Calculated results with some random noise added

compound  symmetry  system  functional  remark  result
4H-carborundum  -  Si_C–Si_C complex  approximate HSE  -  binding energy (positive if they attract) (Si_C(0) + Si_C(+1) → Si_C–Si_C(+1)) 0.79 eV
baddeleyite-type hafnium(IV) oxide  -  Zr_Hf–Ca_Hf complex  approximate HSE  -  binding energy (positive if they attract) (Ca_Hf(-2) + Zr_Hf(0) → Ca_Hf–Zr_Hf(-2)) -0.06 eV
alpha-aluminum(III) oxide  -  V_O–Hf_Al complex  approximate HSE  -  binding energy (positive if they attract) (between neutral defects) 1.9 eV
monoclinic ZrO2  P21/c  C on O's site next to Ca on Zr's site  approximate HSE  the host may rearrange around C_O–Ca_Zr(+1)  binding energy (positive if they attract) (C_O(+3) + Ca_Zr(-2) → C_O–Ca_Zr(+1)) 1.28 eV
HfZrO4  Pc  Al on Zr's site next to F on O's site, an ordered alloy  approximate HSE  -  binding energy (positive if they attract) (Fermi level at the conduction band's bottom) 0.23 eV
2H-aluminium nitride  -  Mg_Al–Ca_Al complex  approximate HSE  -  binding energy (positive if they attract) (Ca_Al(0) + Mg_Al(0) → Ca_Al–Mg_Al(0)) 0.4 eV
zincblende gallium monoarsenide  #216  V_Ga–Mg_Ga complex  approximate HSE  Mg_Ga–v_Ga(0) can rearrange into a lower defect; the host may rearrange around Mg_Ga–v_Ga(0); Mg_Ga–v_Ga can rearrange into a lower defect; v_Ga can rearrange into a lower defect  binding energy (positive if they attract) (Mg_Ga(-1) + v_Ga(0) + h⁺ → Mg_Ga–v_Ga(0)) 1.22 eV
zinc-blende InP  F-43m  Se on P's site next to a vacancy of P  approximate HSE  -  binding energy (positive if they attract) (Se_P(+1) + v_P(+1) → Se_P–v_P(+2)) 0.42 eV
diamond (carbon)  -  Sn_C–Si_C complex  approximate HSE  -  binding energy (positive if they attract) (Si_C(0) + Sn_C(0) + 2 h⁺ → Si_C–Sn_C(+2)) -0.58 eV
wurtzite GaN  P63mc  C on N's site next to interstitial F  approximate HSE  C_N–F_i can rearrange into a lower defect; F_i can rearrange into a lower defect  binding energy (positive if they attract) (between neutral defects) 2.13 eV
wurtzite zinc monoxide  #186  Sn_Zn–S_O complex  approximate HSE  -  binding energy (positive if they attract) (S_O(0) + Sn_Zn(+2) → S_O–Sn_Zn(+2)) -0.14 eV
beta-trisilicon tetranitride  -  O_i–O_i complex  approximate HSE  O_i–O_i can rearrange into a lower defect  binding energy (positive if they attract) (O_i(0) + O_i(0) → O_i–O_i(0)) 1.17 eV
germanium-I  -  H_i–In_Ge complex  approximate HSE  -  binding energy (positive if they attract) (between neutral defects) 1.17 eV
wurtzite BeO  P63mc  F on O's site next to interstitial H  approximate HSE  -  binding energy (positive if they attract) (F_O(+1) + H_i(+1) → F_O–H_i(+2)) -1.03 eV
2H-WSe2  P63/mmc  N on Se's site next to Re on W's site  approximate HSE  the donor level of Re_W is probably too deep  binding energy (positive if they attract) (between neutral defects) 1.53 eV
elemental silicon-I  -  Pt_Si–Ga_Si complex  approximate HSE  -  binding energy (positive if they attract) (Fermi level at mid-gap) 0.4 eV
HfSiO4  I41/amd  F on O's site next to Y on Hf's site  approximate HSE  -  binding energy (positive if they attract) (between neutral defects) 6.03 eV
β-gallium sesquioxide  -  Li_i–N_O complex  approximate HSE  -  binding energy (positive if they attract) (N_O(+1) + Li_i(+1) → N_O–Li_i(+2)) -0.39 eV
alpha-quartz silicon(IV) oxide  -  Zr_Si–Mg_Si complex  approximate HSE  Mg_Si–Zr_Si(0) has rearranged away from the named sites; the host may rearrange around Mg_Si–Zr_Si(0); the host may rearrange around Mg_Si(0)  binding energy (positive if they attract) (between neutral defects) 2 eV
alpha-tin(II) oxide  #129  N_O–K_Sn complex  approximate HSE  -  binding energy (positive if they attract) (K_Sn(-1) + N_O(-1) → K_Sn–N_O(-2)) -0.45 eV
InGaZnO4  P2/m  Sn on Ga's site next to a vacancy of In, an ordered alloy  approximate HSE  Sn_Ga–v_In(-2) can rearrange into a lower defect; Sn_Ga–v_In can rearrange into a lower defect  binding energy (positive if they attract) (Fermi level at mid-gap) 0.46 eV